Crystal, Symmetry, Functional, Remark, Result
RbLiBeF4, P63, ML-HSE06 hybrid DFT, -, high-frequency dielectric constant 1.86
Rh2Sn–diamond(110) interface, -, ML-r2SCAN meta-GGA, -, interfacial energy γ 4.29 J m-2
InTi on amorphous ZrO2 with 4.5 O/nm² between them, -, ML-r2SCAN meta-GGA, a learned potential made the glass; this method failed a lab check, effective work function 3.81 eV
"Nb3Ru/a-ZrO2 interface, with 2 O/nm² at the interface", -, ML-r2SCAN meta-GGA, a learned potential made the glass; this method failed a lab check, effective work function 3.92 eV